Machine-learning estimates for possibly hypothetical materials (not simulated directly)

At the ML model of a dielectric-dependent hybrid with spin–orbit coupling level, KTa0.5Sb0.5O3/Sr0.5Ca0.5Zr0.75Ti0.25O3 on PbSnO3(001) (remark: this method failed a lab check) shows a hole barrier from the first layer into the second of -0.08 eV. According to an ML model of a dielectric-dependent hybrid with spin–orbit coupling, the Y0.5Bi0.5Al0.75Sc0.25O3–CaTi0.25Zr0.75O3 heterointerface, strained to KSbO3 (001) (remark: this method failed a lab check) has a hole barrier from the first layer into the second of 1.15 eV. According to an ML model of a dielectric-dependent hybrid with spin–orbit coupling, the BaTi0.25Hf0.75O3–PbHfO3 heterointerface, strained to NaSbO3 (001) (remark: this method failed a lab check) has a hole barrier from the first layer into the second of -1.03 eV. According to an ML model of a dielectric-dependent hybrid with spin–orbit coupling, the AgNb0.75Ta0.25O3–PbTiO3 heterointerface, strained to KTaO3 (001) (remark: this method failed a lab check) has a hole barrier from the first layer into the second of -0.38 eV. At the ML model of a dielectric-dependent hybrid with spin–orbit coupling level, BaHf0.25Ge0.75O3/Sr0.5Ca0.5Zr0.25Sn0.75O3 on LaScO3(001) (remark: this method failed a lab check) shows a hole barrier from the first layer into the second of 0.67 eV. At the ML model of a dielectric-dependent hybrid with spin–orbit coupling level, the β-AlGaO3–β-Ga1.25Al0.75O3 heterointerface, strained to β-Al0.25Ga1.75O3 (010) (remark: this method failed a lab check) shows a hole barrier from the first layer into the second of -0.03 eV. At the ML model of a dielectric-dependent hybrid with spin–orbit coupling level, the KTaO3–YLu0.25Ga0.75O3 heterointerface, strained to SrTiO3 (001) (remark: this method failed a lab check) shows a hole barrier from the first layer into the second of -0.21 eV. At the ML model of a dielectric-dependent hybrid with spin–orbit coupling level, the Ca0.5Ba0.5ZrO3–BaZrO3 heterointerface, strained to SrZr0.75Sn0.25O3 (001) (remark: this method failed a lab check) shows a hole barrier from the first layer into the second of -0.11 eV. According to an ML model of a dielectric-dependent hybrid with spin–orbit coupling, the Sr0.5Ba0.5TiO3–KNbO3 heterointerface, strained to NdGaO3 (001) (remark: this method failed a lab check) has a hole barrier from the first layer into the second of 0.34 eV. At the ML model of a dielectric-dependent hybrid with spin–orbit coupling level, the β-In0.5Al1.5O3–β-AlGaO3 heterointerface, strained to β-Al0.5In0.25Ga1.25O3 (010) (remark: this method failed a lab check) shows a hole barrier from the first layer into the second of -0.25 eV. According to an ML model of a dielectric-dependent hybrid with spin–orbit coupling, the β-In0.5Al0.5GaO3–β-Ga2O3 heterointerface, strained to β-Al0.75Ga1.25O3 (001) (remark: this method failed a lab check) has a hole barrier from the first layer into the second of 0.30 eV. According to an ML model of a dielectric-dependent hybrid with spin–orbit coupling, the β-AlGaO3–β-Al0.5In0.25Ga1.25O3 heterointerface, strained to β-AlIn0.25Ga0.75O3 (−201) (remark: this method failed a lab check) has a hole barrier from the first layer into the second of -0.37 eV.